A fitted model's guesses

| compound | space group | functional | remark | predicted band gap [eV] |
|---|---|---|---|---|
| AuGa$_3$In$_2$Na$_2$O$_8$ | P-1 | ML-r2SCAN+rVV10 | - | 1.4 |
| Ti$_4$B$_3$O$_2$ | Cmcm | ML-r2SCAN+rVV10 | - | 0.0 |
| RbCsN$_2$O$_6$ | I-42d | ML-r²SCAN | - | 4.1 |
| Ac6Te2H12PtC4I14 | C2/c | ML-r2SCAN+rVV10 | - | 1.7 |
| Sc3AsSb2 | Cmcm | ML-r²SCAN | - | 0.0 |
| Mo$_2$Ge$_3$O$_{12}$ | C2/c | ML-r2SCAN+rVV10 | - | 2.5 |
| MoCrSr$_4$O$_8$ | C2/m | ML-r2SCAN+U | - | 1.0 |
| AgSc$_3$N | Pm-3m | ML-r²SCAN | - | 0.0 |
| Au$_2$RhY | P4/mmm | ML-r2SCAN+rVV10 | - | 0.0 |
| La4Y8Si21 | Amm2 | ML-r²SCAN | - | 0.0 |
| AgCaSeI | R-3m | ML-r2SCAN+rVV10 | - | 2.0 |
| Pt$_6$Ru$_6$MgY$_3$ | P4/mmm | ML-r²SCAN | - | 0.0 |
| AuSbS$_3$ | Pnma | ML-r2SCAN+rVV10 | - | 0.6 |
| In3Co10Sn3GeTeS6 | P1 | ML-r2SCAN+rVV10 | - | 0.0 |
| In$_4$Pt$_4$La | P6$_3$/mmc | ML-r²SCAN | - | 0.0 |
| NiMnAs$_2$ | Pmn2$_1$ | ML-r²SCAN | - | 0.0 |
| AlCuLu$_2$ | P4/mmm | ML-GGA-PBEsol | - | 0.0 |
| SnMgSrS$_4$ | Pm | ML-r2SCAN+rVV10 | - | 1.4 |
| ZrCoIn | Pmma | ML-r2SCAN+rVV10 | - | 0.0 |
| Ba6Sm19Re2N26 | Pmmm | ML-r²SCAN | 4f levels left out | 0.0 |
| HgWTe2 | P63/mmc | ML-r2SCAN+rVV10 | - | 0.8 |
| InVIr$_2$ | P4/mmm | ML-r²SCAN | - | 0.0 |
| TiLiRbS$_3$ | C2/c | ML-r²SCAN | - | 1.4 |
| Pd$_4$NiZn$_6$Sc$_7$ | Pmma | ML-r²SCAN | - | 0.0 |
| Sc4Be15B42C4 | R3m | ML-r²SCAN | - | 0.0 |
| Nb$_4$Zr$_3$Sr$_2$O$_{11}$ | P4mm | ML-r²SCAN | - | 0.0 |
| Tl2Gd3O9 | Pm | ML-r2SCAN+U | - | 0.4 |
| IrCoY$_2$B$_2$P$_2$ | Pmc2$_1$ | ML-r²SCAN | - | 0.0 |
| Hf$_4$TiC$_3$ | Pbcm | ML-r²SCAN | - | 0.0 |
| Ti5CrCo6 | Cmmm | ML-r²SCAN | - | 0.0 |
| Ga$_4$ZnMgO$_8$ | Fd-3m | ML-SCAN | - | 3.5 |
| U$_4$Zr$_6$Ca$_2$C$_9$N$_3$ | Cm | ML-r²SCAN | - | 0.0 |